These calculated values have been blurred a little, so none is exact

F occupying one S site and F at a site normally held by S side by side in bulk 2H-MoS2 was studied in approximate HSE06, where its ε(+1/0) − E_V equals 0.92 eV. Substitutional Si on the N site immediately neighbouring substitutional Al on the Si site in β-Si3N4 was studied in approximate HSE06, where its position of the +2/0 level above the VBM equals 1.77 eV. Zn on Al's site next to a vacancy of Al in wurtzite AlN (space group P63mc) was studied in approximate HSE06 (remark: Zn_Al–v_Al(+1) can rearrange into a lower defect; Zn_Al–v_Al can rearrange into a lower defect), where its thermodynamic charge transition level (+1/0) from the valence band equals 0.29 eV. Within approximate HSE06, the C-on-Al substitution with a single La atom replacing Al as its nearest neighbour in α-Al2O3 (space group R-3c) (remark: C_Al–La_Al(+3) may not be converged; the host may rearrange around C_Al–La_Al(+3)) is found to have an energy of the +3/+2 transition above the valence band top of 0.51 eV. Within approximate HSE06, a Mg atom occupying a Ga site next to a P vacancy in zinc-blende GaP is found to have a 0/-1 thermodynamic level (from VBM) of 0.9 eV. Mo in place of one W atom paired with a H_i interstitial in 2H-WS2 (space group P63/mmc) was studied in approximate HSE06, where its E(+1/0) − E_VBM equals 0.6 eV. A single Y atom replacing Hf in the first coordination shell of the C-on-O substitution in monoclinic HfO2 was studied in approximate HSE06, where its ε(+3/+2) above the valence band maximum equals 2.51 eV. Within approximate HSE06, a vacancy of F next to interstitial H in CaF2 (space group Fm-3m) (remark: the atom fills the vacancy) is found to have a ε(+2/0) − E_V of 4.5 eV. B on Si's site next to a vacancy of C in 4H-SiC was studied in approximate HSE06, where its (+1/0) level measured from the valence band maximum equals 2.12 eV. Within approximate HSE06, a vacancy on the O site in α-SnO (space group P4/nmm) is found to have a thermodynamic +2/0 level above the valence band of 0.77 eV. Within approximate HSE06, the Na_Cd-V_Te complex in zinc-blende CdTe is found to have an energy of the +1/-1 transition above the valence band top of 1.26 eV. Within approximate HSE06, the B-on-Si substitution next to a single Ti atom replacing Hf in hafnon (HfSiO4) (remark: the host may rearrange around B_Si–Ti_Hf(+1)) is found to have a transition level above valence band (+1/0) of 0.8 eV.